A fitted model's guesses for real and hypothetical materials (not calculations):

## Ag4B4TeSe6S in No. 43
ML-HSE06 results
predicted least direct gap with spin-orbit coupling: 2.17 eV